Estimates, from a fitted model

For each compound: ML-estimated thermal conductivity [W/(cm K)]; ML-estimated formation enthalpy [eV/atom]; ML-estimated bulk modulus [GPa]; ML-estimated highest phonon frequency [cm⁻¹]; ML-estimated volume per atom [Å³]
Ag4TeS 0.00224 -0.12 57 258 21.1
ErCo2Pb intermetallic 0.135 -0.28 110 215 17.29
europium cobalt sulfide EuCo2S3 0.0237 -1.11 62 360 18.44
Na2YLuF8 0.0342 -4.00 76 450 12.66
CuSbSCl2 0.0095 -0.65 35.3 353 22.1
Sr(HO)2 0.081 -2.01 31.8 3942 11.96
BiPdSeO 0.0132 -0.70 93 435 17.86
Sr2Ni0.41Zn0.59TeO6 0.0191 -2.28 134 770 12.59
Yb1.5Ca0.5Au 0.198 -0.69 44.1 145 28.2
DySr4B3O10 0.0150 -3.25 81 1326 13.60
La6MgGe2Se14 0.0075 -1.72 54 293 26.3
InLaSe2S 0.0094 -1.52 61 290 25.8
LaIn0.12Fe2.88B4O12 0.052 -2.48 167 1302 10.20
F-43m IrScSn 0.093 -0.87 144 247 19.16
KCsH4F6 0.0091 -2.18 15.5 1837 14.39
P63/mmc Fe1.023Sb0.96As0.04 0.0425 -0.09 91 269 17.35